Surrogate-model predictions

When Se on the As site paired with a As vacancy in the -2 charge state in zinc-blende AlAs is calculated with ML-HSE06, the migration barrier is 2.94 eV.

When the interstitial Mn atom in the +4 charge state in GeO2 (P3121) (α-quartz) is calculated with surrogate HSE06, the migration barrier is 0.82 eV.

We ran ML-predicted r2SCAN on Pd migration by the interstitial mechanism in WS2 (P63/mmc) (bulk 2H, charge 0) and found that its diffusion barrier is 1 eV.

We ran ML-HSE06 on the In interstitial in charge state +1 in 4H-SiC and found that its migration energy is 2.27 eV.

When Lu on the Zr site paired with an Y atom occupying a Hf site in HfZrO4 (Pc) (an ordered alloy) is calculated with ML-HSE06 (remark: shallow levels aren't counted), the (0/-2) level measured from the valence band maximum is 1.03 eV.

We ran ML-predicted r2SCAN on B_Ga–V_Ga pair in charge state +1 in GaSb (F-43m) (zinc-blende) and found that its migration barrier is 2.03 eV.

When substitutional Ti on the Si site as a nearest neighbour of the V_Si defect in zircon (ZrSiO4) is calculated with ML-HSE06, the E_B (neutral) is 0.35 eV.

When a complex of a Cu_i interstitial and a Ni atom at an interstitial site in diamond cubic Si (Fd-3m) is calculated with ML-estimated HSE06, the pair binding energy at total charge 0 is 0.18 eV.

We ran surrogate HSE06 on W at a site normally held by B as a nearest neighbour of interstitial K in cubic BN (remark: shallow levels aren't counted) and found that its location of ε(0/-1) above the valence band edge is 5.49 eV.

When Mn on Al's site next to interstitial H in wurtzite AlN is calculated with estimated HSE06 (remark: shallow levels aren't counted), the +2/+1 level relative to the VBM is 0.48 eV.

When the V_Ga-Be_i complex in wurtzite GaN (P63mc) is calculated with estimated HSE06, the binding energy (Fermi level at the conduction band's bottom) is 5.42 eV.

We ran ML-estimated HSE06 on the Li_Zr-H_i pair in monoclinic ZrO2 and found that its binding energy at E_F = mid-gap is 1.46 eV.

When substitutional N on the Ge site and the Pd_Ge substitutional defect on neighbouring sites in germanium is calculated with ML-estimated HSE06 (remark: shallow levels aren't counted), the ε(+1/0) − E_V is 0.13 eV.

We ran ML-estimated HSE06 on B on Zn's site next to Cu on Zn's site in wurtzite ZnO and found that its energy lowering upon pairing, B_Zn(+1) + Cu_Zn(0) → B_Zn–Cu_Zn(+1) is 0.23 eV.

When Nb on Be's site next to Sc on Be's site in wurtzite BeO (P63mc) is calculated with ML-estimated HSE06, the fixed-charge binding energy for Nb_Be(+2) + Sc_Be(+1) → Nb_Be–Sc_Be(+3) is -1.16 eV.

When substitutional Zn on the Y site next to the Ge_Y substitutional defect in cubic Y2O3 (Ia-3) is calculated with ML-estimated HSE06, the binding energy (positive if they attract) (Ge_Y(-3) + Zn_Y(-1) → Ge_Y–Zn_Y(-4)) is -0.27 eV.

When a Cl_O substitution next to Fe replacing a Ti atom in tetragonal SrTiO3 (I4/mcm) is calculated with ML-predicted HSE06 (remark: shallow levels aren't counted), the (+1/0) level measured from the valence band maximum is 0.87 eV.

We ran ML-HSE06 on interstitial Co next to interstitial Ni in fluorite CaF2 and found that its E_B (neutral) is 0.47 eV.

When a single Cd atom replacing B immediately neighbouring a single Zn atom replacing B in cubic BAs (F-43m) is calculated with ML-estimated HSE06, the association energy for Cd_B(0) + Zn_B(-1) → Cd_B–Zn_B(-1) is 0.05 eV.

When the nearest-neighbour configuration of a single Co interstitial and a single Hf atom replacing Al in α-Al2O3 is calculated with ML-estimated HSE06, the association energy for Hf_Al(+1) + Co_i(+2) → Hf_Al–Co_i(+3) is -0.83 eV.

We ran ML-HSE06 on Ba occupying one Si site immediately neighbouring O occupying one N site in β-Si3N4 and found that its charge-conserving binding energy for Ba_Si(-2) + O_N(-1) → Ba_Si–O_N(-3) is 0.39 eV.

We ran surrogate HSE06 on Cu on Hf's site next to Nb on Hf's site in baddeleyite-type HfO2 and found that its reaction energy gain for Cu_Hf(+1) + Nb_Hf(+1) → Cu_Hf–Nb_Hf(+2) is 0.03 eV.

We ran ML-r2SCAN on vacancy-mediated In_Ta (V_Ta partner) in bcc Ta and found that its kinetic barrier to long-range diffusion is 0.95 eV.

When the Ag_Sc-Zr_Sc pair in cubic Sc2O3 (Ia-3) is calculated with ML-HSE06, the binding energy for E_F pinned at the conduction band's bottom is -0.12 eV.